Surrogate-model predictions

fluorite CeO2, one C atom in place of a host O atom in the first coordination shell of a single F atom replacing O; ML-estimated HSE06; binding energy (positive if they attract) (C_O(+6) + F_O(+1) → C_O–F_O(+7)) -0.62 eV
alpha-Al2O3 (R-3c), Sr in place of one Al atom next to Sr replacing an Al atom; estimated HSE06; binding energy (positive if they attract) (Sr_Al(-1) + Sr_Al(0) → Sr_Al–Sr_Al(-1)) 0.64 eV
orthorhombic Si2N2O, F_O-Se_N pair; ML-estimated HSE06; binding energy (attraction positive) for F_O(-1) + Se_N(+1) → F_O–Se_N(0) 1.49 eV
monoclinic HfO2 (P21/c), Re_Hf substitution paired with tantalum in place of one hafnium atom; ML-estimated HSE06 (remark: shallow levels aren't counted); CBM-referenced depth of ε(+2/+1) 2.19 eV